Predictions of a model fitted to DFT for real and hypothetical materials (not simulated directly).

Q: What does ML-r²SCAN give for Pd₅V₁₅Mn₄Sc₂₄ (P4/m, no. 83)?
A: The predicted E_g is 0.00 eV.

Q: What does ML-r²SCAN give for InCaN (P-6m2, no. 187)?
A: The predicted E_g is 0.00 eV.

Task: estimate the ML-r²SCAN result for the (112) surface plane of Al₂CdPt (Cmcm, no. 63).
Answer: surface energy γ 1.11 J m-2

Q: What does ML-r2SCAN+rVV10 with HSE06 band edges give for Pm-3m HfRu(100) on R-3m RbTbSe2(10-11) (remark: this method failed a lab check; 4f levels left out)?
A: The Schottky barrier to the conduction band is 0.52 eV.

Q: What does ML-r2SCAN+rVV10 give for Zn₂MgAs₂ (P4₂/nmc, no. 137) (remark: without LO-TO splitting)?
A: The highest phonon wavenumber at q = 0 (without LO–TO splitting) is 274 1/cm.

Task: estimate the ML-HSE result for SmKTe₃P₂S₃ (P1, no. 1) (remark: 4f levels left out).
Answer: predicted E_g 1.72 eV

Q: What does ML-r²SCAN give for Cd₂Ba₄O₇ (Cmmm, no. 65)?
A: The modulus of rigidity is 34.6 GPa.

Q: What does ML-r²SCAN give for amorphous Si45Sc28La27 oxide (remark: a learned potential made the glass)?
A: The formation energy E_f is -3.38 eV per atom.

Q: What does ML-r2SCAN+rVV10 with HSE06 band edges give for a Ti(10-11) (P6₃/mmc) contact on Sr₃Ti₂O₇(001) (I4/mmm), lattice match 2 (remark: this method failed a lab check)?
A: The Schottky barrier to the conduction band is -0.05 eV.

Task: estimate the ML-r2SCAN+rVV10 result for the Cu₃Au(111)/LaScO₃(001) (orthorhombic perovskite structure) interface (remark: this method failed a lab check).
Answer: work of separation (WoS) 1.13 J m-2

Task: estimate the ML-r2SCAN+rVV10 result for amorphous C-Si-N-O (22 at.% Si, 14 at.% N and 10 at.% O, balance C, density 2.395 g/cm³) (remark: a learned potential made the glass).
Answer: ΔE_f -0.28 eV per atom

Q: What does ML-r2SCAN with HSE06 band edges give for a S(F) center in Au₂MgF₈ (P2₁/c, no. 14) (remark: further charges may be stable)?
A: The ε(0/+) − E_v is 1.70 eV.

Q: What does ML-HSE give for In₂Y₉Sb₃Se₆ (Cmc2₁, no. 36)?
A: The predicted E_g is 0.00 eV.

Q: What does ML-r2SCAN+rVV10 give for the Td-WTe₂/ML PdSe₂ contact?
A: The unrelaxed work of separation W_sep is 0.28 J m-2.

Q: What does ML-r2SCAN+rVV10 give for SnCs₂SiTe₄ (P2₁/c, no. 14) (temperature: 300)?
A: The average lattice thermal conductivity κ_L at 300 K without isotope scattering (Boltzmann transport equation, r2SCAN) is 0.240 W/(m K).

Q: What does ML-r2SCAN+rVV10 give for amorphous Mg61Si39 (remark: a learned potential made the glass)?
A: The ΔE_f is -0.01 eV per atom.

Q: What does ML-r²SCAN give for the (10-12) surface plane of WHfCaO₆ (P-31c, no. 163)?
A: The ionization potential is 7.20 eV.

Q: What does ML-r2SCAN+rVV10 give for SnGaInY₆Ba₉O₂₂ (C2/c, no. 15)?
A: The E_f is -3.15 eV per atom.

Task: estimate the ML-r2SCAN+rVV10 result for MnRbI₃ (Pna2₁, no. 33).
Answer: E_f -1.20 eV per atom

Q: What does ML-r²SCAN give for the (211) surface plane of MoSc₂CsO₂ (P4/mbm, no. 127)?
A: The surface energy γ is 0.51 J m-2.

Task: estimate the ML-r2SCAN with HSE06 band edges result for ZrVSi on top of GaN(10-10) (remark: this method failed a lab check).
Answer: Schottky barrier to the conduction band 0.85 eV

Task: estimate the ML-r²SCAN result for Cu₂AgSbS₄ (I-4, no. 82).
Answer: E_f -0.25 eV per atom

Q: What does ML-r2SCAN+rVV10 give for Hf₂TlRb₃Se₆ (C2/m, no. 12)?
A: The valence-band hole effective mass is 0.54 m₀.

Q: What does ML-r2SCAN+rVV10 with HSE06 band edges give for AlInP₂(001) (P-4m2) [zincblende (100)]/BeSe(100) (F-43m)?
A: The ΔE_v (film relative to the substrate) is 0.10 eV.

Task: estimate the ML-r2SCAN with HSE06 band edges result for Lu₅Si₃ on top of Si(001), with segregated C (remark: this method failed a lab check).
Answer: Schottky barrier to the conduction band 0.18 eV

Q: What does ML-r2SCAN+rVV10 with HSE06 band edges give for a TiB(001) (Pnma) contact on Te₂O₅(001) (P2₁) (remark: this method failed a lab check)?
A: The Schottky barrier to the conduction band is 0.52 eV.

Task: estimate the ML-r2SCAN+rVV10 result for Os(0001) on Ti-ended Ti5Si3(0001) (Mn5Si3 structure) (remark: this method failed a lab check).
Answer: work of separation (WoS) 4.56 J m-2

Q: What does ML-r2SCAN with hybrid band edges give for amorphous Ta₀.₈Nd₀.₂O₂.₃ in contact with InGaSb₂ (remark: a learned potential made the glass; this method failed a lab check; 4f levels left out)?
A: The conduction band offset (insulator relative to the semiconductor) is 2.24 eV.

Task: estimate the ML-HSE result for the (100) surface of BaYNaSe3 (P21/m) (from the bulk band edges).
Answer: ionization potential 5.07 eV

Q: What does ML-r2SCAN+rVV10 give for amorphous B38Y34Si28 oxynitride with 8% N (remark: a learned potential made the glass)?
A: The ΔE_f is -2.99 eV per atom.

Q: What does ML-r²SCAN give for PtYBa₂ (Cmcm, no. 63)?
A: The Drude plasma energy ħΩ_p is 2.12 eV.

Task: estimate the ML-r²SCAN result for K₅SbP₄O₁₄ (P-1, no. 2).
Answer: E_f -2.38 eV per atom